Machine-learning estimates, not calculations

| Compound | Space group | Case | Functional | Remark | Result |
|---|---|---|---|---|---|
| monoclinic hafnium oxide | P2₁/c | vanadium interstitial adjacent to the F interstitial | surrogate HSE06 | shallow levels aren't counted | transition level below conduction band (0/-1) 1.41 eV |
| wurtzite GaN | P63mc | F_N-Sn_Ga pair | surrogate HSE06 | - | binding energy of the pair in charge state +3 -1.38 eV |
| SiC | - | interstitial Hf atom in the 0 charge state, 3C | ML-r2SCAN | - | long-range migration barrier 1.65 eV |
| monoclinic Ga2O3 | - | complex of a Mg_Ga substitution and a Cl_i interstitial | ML-estimated HSE06 | shallow levels aren't counted | 0/-1 charge-state transition energy above the VBM 3.25 eV |
| zincite (ZnO) | - | Be on Zn's site next to Cl on O's site | estimated HSE06 | - | neutral-state association energy 0.41 eV |
| diamond cubic Si | Fd-3m | Se_Si-Fe_i complex | ML-estimated HSE06 | shallow levels aren't counted | +2/+1 charge-state transition energy above the VBM 0.47 eV |
| Hf0.5Zr0.5O2 in hafnia's polar orthorhombic form, with Hf and Zr in alternate (001) planes | - | N substituting for O adjacent to the Li_Hf substitutional defect | ML-estimated HSE06 | - | reaction energy gain for Li_Hf(-3) + N_O(-1) → Li_Hf–N_O(-4) -0.8 eV |
| monoclinic ZrO2 | P21/c | nearest-neighbor pair of lutetium substituting for zirconium and an indium atom occupying a zirconium site | ML-predicted HSE06 | - | binding energy of the neutral pair 1.11 eV |